Output of a DFT surrogate for real and hypothetical materials (not calculations).

ML-HSE06 on a learned potential's paths predicts that O vacancy hopping in Ba5SrO6 in C2/m, No. 12 (ion charge: -2, path: the easiest) has a migration energy barrier of 0.80 eV.
ML-r2SCAN predicts that the (10-12) surface of YSeF in P63/mmc has a γ_surf of 0.69 J m-2.
ML-r2SCAN+U predicts that Mn8O13F3 in Pm, No. 6 (at 300 kelvin) has an isotopically pure lattice thermal conductivity of 11.5 W m⁻¹ K⁻¹.
ML-r2SCAN predicts that AlIn2Mo6Pd3N15 (30-32) in P-62m, No. 189 has an Ead of H using r²SCAN of -1.29 eV.
ML-r2SCAN with HSE06 band edges predicts that ZrIr3 in contact with Si(001), with segregated H (remark: this method failed a lab check) has a Schottky barrier height for electrons of 0.48 eV.
ML-r2SCAN gives Y7Be9Si3B9 in Pmm2, No. 25 a K0 of 126 GPa.
ML-r2SCAN predicts that CaMg3Zn4 in Pmma, No. 51 has a ħω_p of 5.63 eV.
ML-r2SCAN predicts that the (210) surface of CoPdSi in F-43m has an electron work function of 4.66 eV.
ML-r2SCAN gives the (001) surface of BaZr(PO4)2 in C2/c a VBM depth below vacuum of 6.56 eV.
ML-r2SCAN+rVV10 with HSE06 band edges predicts that P-3m1 PtSe2(0001) on Ia-3 Ho2O3(110) (remark: this method failed a lab check; 4f levels left out) has a Schottky barrier height for electrons of 3.89 eV.
ML-r2SCAN gives ScGeGa in P-62m a modulus of elasticity in shear of 38.3 GPa.
ML-r2SCAN predicts that SrScRh in P-6m2, No. 187 has a ħω_p of 2.73 eV.
ML-r2SCAN predicts that Ag2MgGeSe4 in Pc, No. 7 has a formation energy of -0.56 eV/atom.
ML-r2SCAN gives PuAg2 in P63/mmc, No. 194 an electron-phonon resistivity at 300 K of 65 μΩ-cm.
ML-HSE06 + SOC predicts that Mg0.125Zn0.875O/GaN on GaN(0001) (remark: this method failed a lab check) has a conduction band step from Mg0.125Zn0.875O to GaN of 0.18 eV.
ML-r2SCAN predicts that TaPd2 on GaSb(001) has an areal energy density of the interface of 0.37 J m-2.
ML-HSE06 gives ZnMnF4 (1 1 -1) in C2/c, No. 15 (from the bulk band edges) a VBM depth below vacuum of 7.51 eV.
ML-r2SCAN+rVV10 gives the (010) surface of GaAl2As3 in Cc (from the bulk band edges) a VBM depth below vacuum of 5.46 eV.
ML-HSE06 predicts that NaBiAlRuO6 in R3, No. 146 has a predicted VBM–CBM gap of 1.77 eV.
ML-r2SCAN predicts that FeCuAl in P4/nmm, No. 129 has an electron-phonon resistivity at 300 K of 11.2 μΩ-cm.
ML-r2SCAN gives SrCu6Al in Immm, No. 71 a K0 of 92 GPa.
ML-HSE06 + SOC gives InxAl1−xSb (x = 0.375)/AlxGa1−xSb (x = 0.375), coherently strained to (001)-oriented InP (remark: this method failed a lab check) a valence band step from Al0.375Ga0.625Sb to In0.375Al0.625Sb of 0.02 eV.
ML-r2SCAN gives Be3Al on amorphous SiO2 (remark: a learned potential made the glass) an ideal work of separation with unrelaxed surfaces of 1.45 J m-2.
ML-r2SCAN predicts that the neutral O vacancy in Yb2O2(CN2) in P-3m1, No. 164 (O-rich) has a ΔEf of 4.41 eV.
ML-r2SCAN+rVV10 predicts that the (100) surface of Sr2ZnSbN in P21/m has a γ_surf of 0.72 J m-2.
ML-r2SCAN gives Ca2Mg4Te3S3 in P-1, No. 2 (temperature: 300) a direction-averaged phonon thermal conductivity of the isotopically pure crystal at 300 K from the Boltzmann transport equation with r2SCAN of 1.86 W m⁻¹ K⁻¹.
ML-r2SCAN predicts that a-HfO2 covered by FePt (remark: a learned potential made the glass) has an ideal work of separation with unrelaxed surfaces of 1.86 J m-2.
ML-r2SCAN gives Sc4GaCBi (1 1 1) in Cmcm, No. 63 an Ead of O using r²SCAN of -3.31 eV.
ML-HSE06 + SOC gives In0.1875Al0.125Ga0.6875As/Al0.1875Ga0.8125As on In0.4375Ga0.5625P(001) (remark: this method failed a lab check) a conduction band step from In0.1875Al0.125Ga0.6875As to Al0.1875Ga0.8125As of 0.20 eV.
ML-r2SCAN predicts that SiCu3N (1 1 0) in Pm-3m, No. 221 has an electron work function of 4.55 eV.
ML-r2SCAN+rVV10, quasi-harmonic to first order gives HgTi3S6 in P31m, No. 157 a r²SCAN orientation-averaged coefficient of linear thermal expansion at 300 K of 17.5 ppm/K.
ML-r2SCAN with hybrid band edges predicts that the a-Ga0.7Ba0.3O1.16N0.13/GaN heterojunction (remark: a learned potential made the glass; this method failed a lab check) has a CBO (Ga0.7Ba0.3O1.16N0.13 relative to GaN) of 0.85 eV.